Estimated by a model fitted to DFT

m-HfO2, Sn_Hf substitution beside phosphorus substituting for oxygen by ML-estimated HSE06 → energy released by the reaction P_O(+5) + Sn_Hf(0) → P_O–Sn_Hf(+5) 0.64 eV